Machine-learning estimates, not calculations

rhombohedral perovskite lanthanum aluminium oxide, F–Y defect pair (FO–YAl); ML-DFT-HSE06 (remark: shallow levels aren't counted); charge-state transition level (2+/+) referenced to the VBM: 0.17 eV
corundum (aluminum(III) oxide), C–O defect pair (C_O–Oᵢ); ML-estimated DFT-HSE06 (remark: shallow levels aren't counted); charge-state transition level (-/2-) referenced to the VBM: 5.37 eV
2H-moly disulfide (P6₃/mmc, #194), Sr–Zn defect pair (SrMo–ZnMo); ML-DFT-HSE06 (remark: shallow levels aren't counted); charge-state transition level (2-/3-) referenced to the VBM: 1.18 eV
monoclinic zirconium(IV) oxide, Mo–Cu defect pair (Mo_Zr–Cuᵢ); ML-predicted DFT-HSE06; binding energy of the complex for (Mo_Zr–Cuᵢ)⁻ from Mo_Zr⁻ + Cuᵢ⁰ (> 0 is attractive): 0.66 eV
zinc monoselenide (F4̄3m, #216), Nb diffusing interstitially, zinc-blende, +3 charge state; ML-predicted DFT-r2SCAN; migration barrier: 1.31 eV
carborundum (P6₃mc, #186), Re–vacancy pair moving on the Si sublattice, 4H, +1 charge state; ML-estimated DFT-HSE06; migration barrier: 5.78 eV
lanthanum sesquioxide (P3̄m1, #164), vanadium diffusing interstitially, hexagonal, +3 charge state; ML-estimated DFT-r2SCAN; migration barrier: 1.58 eV
B1 magnesium monoxide, Ga–P defect pair (GaMg–PMg); ML-predicted DFT-HSE06 (remark: shallow levels aren't counted); charge-state transition level (4+/2+) referenced to the VBM: 2.56 eV
zircon (ZrSiO₄), Fe–Ti defect pair (FeZr–TiSi); ML-estimated DFT-HSE06; binding energy of the complex for (Fe_Zr–Ti_Si)²⁺ from Fe_Zr²⁺ + Ti_Si⁰ (> 0 is attractive): 0.21 eV
alpha-quartz SiO2 (P3221), Na on Si's site next to Nb on Si's site; ML-estimated DFT-HSE06; binding energy of the complex for (Na_Si–Nb_Si)⁰ from Na_Si⁻ + Nb_Si⁺ (> 0 is attractive): 2.33 eV
ordered Hf₀.₅Zr₀.₅O₂ (Pc, #7), As–La defect pair (AsO–LaHf), ordered arrangement of the alloy atoms; ML-estimated DFT-HSE06 (remark: shallow levels aren't counted); charge-state transition level (0/2-) referenced to the VBM: 2.83 eV
indium gallium zinc oxide (P2/m, #10), Ca–Li defect pair (CaIn–LiZn), ordered arrangement of the alloy atoms; ML-DFT-HSE06; binding energy of the complex for (Ca_In–Li_Zn)⁺ from Ca_In⁰ + Li_Zn⁺ (> 0 is attractive): 0.47 eV
wurtzite aluminium nitride (P6₃mc, #186), La–Mo defect pair (LaAl–MoAl); estimated DFT-HSE06 (remark: shallow levels aren't counted); charge-state transition level (0/-) referenced to the VBM: 4.56 eV
HfO2 (Pca21), interstitial Cu next to interstitial Na; estimated DFT-HSE06; binding energy of the complex for (Cuᵢ–Naᵢ)²⁻ from Cuᵢ⁻ + Naᵢ⁻ (> 0 is attractive): 0.66 eV
wurtzite gallium mononitride (P6₃mc, #186), F–Ta defect pair (FN–TaGa); ML-estimated DFT-HSE06; binding energy of the complex for (F_N–Ta_Ga)⁴⁺ from F_N²⁺ + Ta_Ga²⁺ (> 0 is attractive): -1.94 eV
ceria (CeO2) (Fm-3m), La on Ce's site next to a vacancy of Ce; surrogate DFT-HSE06; binding energy of the complex for neutral pair from neutral constituents (> 0 is attractive): 1.1 eV
argutite (germanium(IV) oxide), B–Ca defect pair (BGe–CaGe); estimated DFT-HSE06; binding energy of the complex for Fermi level at the valence band maximum (> 0 is attractive): 1.54 eV
gallium(III) antimonide (F4̄3m, #216), La diffusing interstitially, zinc-blende, +3 charge state; ML-DFT-r2SCAN; migration barrier: 1.33 eV
cubic scandium sesquioxide, Al–Hf defect pair (AlSc–HfSc); ML-estimated DFT-HSE06; binding energy of the complex for (Al_Sc–Hf_Sc)⁺ from Al_Sc⁰ + Hf_Sc⁺ (> 0 is attractive): 0.12 eV
cadmium(II) telluride (F4̄3m, #216), vanadium diffusing interstitially, zinc-blende, +2 charge state; estimated DFT-r2SCAN; migration barrier: 0.96 eV
ZB gallium monoarsenide, As–La defect pair (AsGa–LaGa); estimated DFT-HSE06; binding energy of the complex for Fermi level at the conduction band minimum (> 0 is attractive): 0.27 eV
diamond-cubic germanium, Re–S defect pair (ReGe–SGe); ML-predicted DFT-HSE06; binding energy of the complex for Fermi level in the middle of the gap (> 0 is attractive): 1.31 eV
zinc-blende gallium monophosphide, In–Nb defect pair (InGa–NbGa); ML-DFT-HSE06; binding energy of the complex for (In_Ga–Nb_Ga)²⁺ from In_Ga⁰ + Nb_Ga²⁺ (> 0 is attractive): 0.04 eV
diamond cubic elemental silicon, P–C defect pair (P_Si–Cᵢ); surrogate DFT-HSE06; binding energy of the complex for Fermi level at the valence band maximum (> 0 is attractive): 0.09 eV
wurtzite zinc monoxide, Sn–Cu defect pair (Sn_Zn–Cuᵢ); ML-DFT-HSE06; binding energy of the complex for Fermi level in the middle of the gap (> 0 is attractive): -0.95 eV
beta-trisilicon tetranitride (P6₃/m, #176), Si-on-N antisite defect adjacent to the vanadium interstitial; ML-estimated DFT-HSE06; binding energy of the complex for (Si_N–vanadiumᵢ)⁴⁺ from Si_N²⁺ + vanadiumᵢ²⁺ (> 0 is attractive): -0.35 eV
zinc-blende aluminium arsenide, Cd–vacancy defect pair (CdAl–VAl); estimated DFT-HSE06 (remark: shallow levels aren't counted); charge-state transition level (-/2-) referenced to the VBM: 1 eV
gallium sesquioxide (C2/m, #12), La–vacancy pair moving on the Ga sublattice, β-phase, -3 charge state; estimated DFT-r2SCAN; migration barrier: 2.39 eV
anatase (titanium(IV) oxide), N–Sc defect pair (NO–ScTi); ML-DFT-HSE06; binding energy of the complex for neutral pair from neutral constituents (> 0 is attractive): 1.19 eV
BN (P63/mmc), Cr migration by the interstitial mechanism, hexagonal, charge +2; ML-predicted DFT-HSE06; migration barrier: 0.51 eV
cuprite (red copper oxide), As–Fe defect pair (AsO–FeCu); estimated DFT-HSE06; binding energy of the complex for (As_O–Fe_Cu)⁰ from As_O⁻ + Fe_Cu⁺ (> 0 is attractive): 1.22 eV